At the ML-r²SCAN with HSE06 band edges level, a carbon-on-sulfur substitution in monoclinic B₄SnS₇ (No. 7) (in the growth environment that most promotes this defect) (remark: further charges may be stable) shows a formation energy ΔE_f with the Fermi level at the center of the bandgap of 2.35 eV.